Estimates, from a fitted model

# ML-estimated dielectric constant; ML-estimated compression modulus [GPa]; ML-estimated mean atomic volume [Å³]
Pb₃S₂Cl₂ 55, 37, 26.8
CuSr₂Ge₂O₇ 8.8, 90, 14.81
La0.91Eu1.09O3 23.0, 130, 15.58
BiCu₃Rb₃Br₃Cl₉ 7.4, 15, 28.6
FeTa₄TmO₁₃ 32.8, 190, 11.83
CsKH₂WO₅ (space group #61) 7.2, 25, 16.26
Ta₂P₂PbO₉ 48.5, 72, 13.76
Sb₄S₅I₂ 57, 21, 27.7
Sr₃Na₂F₈ 7.5, 57, 15.32
Ba₀.₄₂Sr₀.₅₈TiO₃ 652, 150, 12.31
FeV₅Ca₄S₂O₂₂ 10.6, 78, 12.87
RuTbTaO₆ 22.6, 160, 12.23
V₂ZrNiO₈ 12.5, 110, 12.40
Pb₂Te₃ 102, 35, 33.3
Ba4ErB3O10 11.6, 77, 15.04
Li2MgTi0.94V0.06O4 19.3, 120, 9.07
Co₂GeS₄ 14.3, 79, 16.78
Mg₄Sb₂O₉ 9.1, 150, 10.82
lutetium(III) telluride 16.3, 39, 32.6
Ba2InNbSm0.027La0.009O6.054 30.6, 150, 14.31
K2SrV2O7 8.9, 37, 16.52
TaTiDyS₆ (space group #62) 39.4, 56, 20.6
cesium nitrite (space group #44) 5.0, 16, 21.5
Al₁₀K₂Ba₂H₂O₁₉ 8.9, 80, 12.52